Surrogate-model predictions (not calculations):

Crystal  Space group  System  Functional  Ionization potential (IP) [eV]
KBa4VCu3F19(021) surface  C2/m, monoclinic  from the bulk band edges  ML-DFT (r2SCAN)  5.9
Sr3Ta6Ge4O26  P-62m  (10-10) surface, from the bulk band edges  ML-DFT (r2SCAN)  8.0
Y2ZnTiO6(010) surface  P21/c, monoclinic  from the bulk band edges  ML-DFT (r2SCAN)  6.6
GdZnPO(100) surface  P4/nmm, tetragonal  from the bulk band edges  ML-hybrid DFT (HSE06)  4.3
Ag2FeBr4  Cmmm  (201) surface, from the bulk band edges  ML-r2SCAN+U  6.1
Sc2BiNaS5(201) surface  Pnma, orthorhombic  from the bulk band edges  ML-hybrid DFT (HSE06)  6.0
Mg6Ge2Si(001) surface  Immm, orthorhombic  from the bulk band edges  ML-DFT (r2SCAN)  3.8
CoZrN2  I41/amd  (100) surface, from the bulk band edges  ML-DFT (r2SCAN)  3.7